crystal & space group & method & real relative permittivity (n² − k²) at 633 nm \\
\hline
Sr3Ge9Al2 & Immm & ML-DFT (r2SCAN) & 0.3 \\
Ga1 S2 Se1 Y4 & P2/m & ML-r2SCAN+rVV10 & 0.0 \\
Ag4 Fe6 Sr1 & P222_1 & ML-DFT (r2SCAN) & -5.0 \\
Hf8 Mg1 Ni6 & R-3 & ML-DFT (r2SCAN) & 1.4 \\
C2 In2 Ir3 Lu1 & P3m1 & ML-DFT (r2SCAN) & 4.6 \\
Cu3 Se12 V4 & Im-3 & ML-r2SCAN+U & 9.2 \\
Fe15Co5Si8As4 & I4/mcm & ML-DFT (r2SCAN) & 1.7 \\
Fe4 Mg1 O12 Zn3 & Im-3 & ML-r2SCAN+U & 4.5 \\
Nb4 Ti1 V1 & R3m & ML-DFT (r2SCAN) & -4.1 \\
Au1 Pt1 Sc2 & P4_12_12 & ML-DFT (r2SCAN) & -4.6 \\
L12 Ni3Si & - & ML-DFT (r2SCAN) & -15.4 \\
Ca2 Ir1 P2 & C2/m & ML-DFT (r2SCAN) & 4.8 \\
Al7 Ca2 Ni1 & P-4m2 & ML-DFT (r2SCAN) & 1.9 \\
Bi3 Ir1 Rh4 & R-3m & ML-DFT (r2SCAN) & -4.3 \\
Ti1 Y1 & Pnma & ML-DFT (r2SCAN) & 1.1 \\
C1 O1 Zr1 & P2_1/c & ML-DFT (r2SCAN) & 4.7 \\